Estimated by a model fitted to DFT

[ML-HSE] 4H-CSi, vanadium in an interstitial position neighboring an indium dopant on a carbon site: E_bind ((In_C-vanadium_i)′ formed from In_C′ + vanadium_i×, > 0 is attractive) = 0.68 eV
[surrogate HSE06] diamond cubic Si, interstitial K beside Se replacing a Si atom (remark: shallow levels aren't counted): ε(+2/+1) measured down from the conduction band edge = 0.9 eV
[estimated HSE06] monoclinic HfO2, Si-on-O substitution in the first coordination shell of Sr on the Hf sublattice (remark: shallow levels aren't counted): -1/-2 level, VBM-referenced = 3.45 eV
[ML-HSE06] sapphire (Al2O3), first-neighbour pair formed by the F-on-O substitution and Na at a site normally held by Al (remark: shallow levels aren't counted): location of ε(0/-1) above the valence band edge = 1.16 eV
[surrogate HSE06] β-Ga2O3, complex of a single B atom replacing Ga and substitutional In on the Ga site at nearest-neighbour separation (remark: shallow levels aren't counted): ε(+1/0) − E_V = 0.59 eV
[ML-estimated HSE06] Hf0.5Zr0.5O2 in hafnia's polar orthorhombic form, with Hf and Zr in alternate (001) planes, Mg_Hf substitutional defect and substitutional Zn on the Zr site on neighbouring sites: binding energy of the neutral pair = 1.4 eV
[ML-HSE06] monoclinic ZrO2, substitutional La on the Zr site as a nearest neighbour of W substituting for Zr (remark: shallow levels aren't counted): energy of the +1/0 transition above the valence band top = 3.17 eV
[surrogate HSE06] ZB InP, nearest-neighbor pair of an extra, interstitial fluorine atom and substitutional arsenic on the indium sublattice: pair binding energy at total charge -1 = 0.34 eV
[ML-predicted HSE06] crystalline InGaZnO4, with Ga and Zn ordered in rows, nearest-neighbor pair of B in place of one Zn atom and substitutional Ag on the In sublattice: binding energy associated with Ag_In(-2) + B_Zn(+1) → Ag_In–B_Zn(-1) = 0.85 eV
[ML-HSE06] wurtzite GaN (P63mc), As-on-N substitution and one Sr atom in place of a host Ga atom side by side (remark: shallow levels aren't counted): transition level above valence band (+2/+1) = 0.43 eV
[ML-estimated HSE06] 2H-MoS2 (P63/mmc), strontium atom occupying a molybdenum site beside tin at a molybdenum site (remark: shallow levels aren't counted): transition level for -1/-2 relative to the VBM = 0.63 eV